Surrogate-model predictions

β-SiC, tin–manganese defect pair (Sn_Si–Mn_i) by surrogate HSE (remark: shallow levels aren't counted) -> charge-state transition level (+/0) under the CBM 0.43 eV
C-type Y2O3, aluminum–arsenic defect pair (Al_Y–As_O) by ML-HSE (remark: shallow levels aren't counted) -> charge-state transition level (2+/+) referenced to the VBM 2.23 eV
diamond cubic Si [Fd-3m, No. 227], carbon–palladium defect pair (C_Si–Pd_Si) by ML-HSE (remark: shallow levels aren't counted) -> charge-state transition level (0/-) referenced to the VBM 0.95 eV
corundum (Al2O3), arsenic–phosphorus defect pair (As_O–P_O) by ML-HSE -> complex binding energy for As_O^2+ + P_O^3+ → (As_O-P_O)^5+ (energy released on pairing) 0.7 eV